Surrogate-model predictions

Calculations on a nearest-neighbor pair of Sr on the Hf site and Ag on the Zr site in HfZrO4 (Pc) (an ordered alloy) with ML-HSE06 yield a fixed-charge binding energy (q = -4) of -0.24 eV.
With surrogate HSE06, we obtain for the V_Ga-Ni_i complex in wurtzite GaN a E_B (neutral) of 3.96 eV.
With ML-HSE06, we obtain for the C_O-Na_Zr pair in monoclinic ZrO2 (P21/c) a pair binding energy at total charge +3 of 4.13 eV.
With estimated HSE06, we obtain for the 1NN complex of the Ga-on-La substitution with Cu on the La sublattice in hexagonal La2O3 (P-3m1) a binding energy (positive if they attract) (between neutral defects) of 0.5 eV.
Calculations on substitutional Y on the Si sublattice beside Se in place of one O atom in α-quartz SiO2 with ML-HSE06 yield an energy gain upon Se_O(+2) + Y_Si(+1) → Se_O–Y_Si(+3) of 4.24 eV.
With surrogate HSE06, we obtain for a Cl atom at an interstitial site beside Ge at a Mo site in 2H-MoS2 (P63/mmc) an association energy for Ge_Mo(-1) + Cl_i(+1) → Ge_Mo–Cl_i(0) of 1.01 eV.
Calculations on a nearest-neighbor pair of P substituting for Hf and N in place of one O atom in monoclinic HfO2 with ML-HSE06 yield an association energy for N_O(-1) + P_Hf(-3) → N_O–P_Hf(-4) of -0.5 eV.
Calculations on the V_Ga defect paired with Ca substituting for Ga at nearest-neighbour distance in β-Ga2O3 (C2/m) with surrogate HSE06 yield a binding energy (attraction positive) for Ca_Ga(+1) + v_Ga(+1) → Ca_Ga–v_Ga(+2) of 1.71 eV.
With ML-estimated HSE06, we obtain for Bi replacing a Si atom next to Pd substituting for Si in diamond cubic Si a stabilization energy of the pair in Bi_Si(+1) + Pd_Si(0) → Bi_Si–Pd_Si(+1) of 0.22 eV.
With estimated HSE06, we obtain for a complex of Zr on the W site and a W vacancy in 2H-WSe2 (P63/mmc) a binding energy for Zr_W(0) + v_W(0) → Zr_W–v_W(0) of 1.15 eV.
With ML-predicted HSE06, we obtain for the Li_Ge-Be_i complex in α-Ge an association energy for Li_Ge(-1) + Be_i(+2) → Li_Ge–Be_i(+1) of 1.66 eV.
Calculations on Si on the Al sublattice directly beside Be on the Al sublattice in α-Al2O3 (R-3c) with ML-predicted HSE06 yield a binding energy for Be_Al(0) + Si_Al(+1) → Be_Al–Si_Al(+1) of 0.24 eV.
Calculations on Ag on Ge's site next to Be on Ge's site in zinc-blende SiGe (an ordered alloy) with estimated HSE06 yield a binding energy associated with Ag_Ge(0) + Be_Ge(-2) → Ag_Ge–Be_Ge(-2) of 0.31 eV.
Calculations on Ga on W's site next to interstitial Cr in 2H-WS2 (P63/mmc) with surrogate HSE06 yield a binding energy (positive if they attract) (between neutral defects) of 3.6 eV.
With ML-HSE06, we obtain for a complex of a Na_Ti substitution and Sc on the Ti site in anatase TiO2 (I41/amd) an association energy for Na_Ti(+1) + Sc_Ti(-1) → Na_Ti–Sc_Ti(0) of 0.35 eV.
With ML-estimated HSE06, we obtain for substitutional Y on the Hf sublattice paired with a missing Hf atom in HfSiO4 (I41/amd) a binding energy of the pair in charge state +1 of 0.45 eV.